C10H14CoF8S2 (P-1) / ML-r2SCAN+rVV10 / hole effective mass: 22.5 m_0
SrNb(AsO4)2 (No. 12) / ML-r2SCAN+U / hole effective mass: 11.3 m_0
CsCP7 (No. 19) / ML-DFT (r2SCAN) / hole effective mass: 4.5 m_0
CuZnF4 (No. 82) / ML-DFT (r2SCAN) / hole effective mass: 14.1 m_0
BeSe (F-43m) / ML-r2SCAN+rVV10 / hole effective mass: 0.57 m_0
Sr2Ac3H7Se3 (P-6m2) / ML-r2SCAN+rVV10 / hole effective mass: 0.77 m_0
CoY2IO8 (No. 36) / ML-DFT (r2SCAN) / hole effective mass: 9.1 m_0
NiGeRuW3O13 (Pnma) / ML-r2SCAN+U / hole effective mass: 5.5 m_0
ordered Sc1.5In1.5NOF10 (No. 1) / ML-DFT (r2SCAN) / hole effective mass: 29.2 m_0
K3BS3 (No. 62) / ML-DFT (r2SCAN) / hole effective mass: 3.6 m_0
CoSbSe (No. 61) / ML-r2SCAN+rVV10 / hole effective mass: 0.65 m_0
Cu2SiOS2 (No. 44) / ML-DFT (r2SCAN) / hole effective mass: 0.89 m_0